formula & space group & system & functional & remark & trap level E$_{t}$ − E$_{v}$ (1+/0) [eV] \\
\hline
Mg8Al3InAg4S16 & I-42m & In on Mg's site & ML-r²SCAN with HSE06 band edges & further charges may be stable & 2.75 \\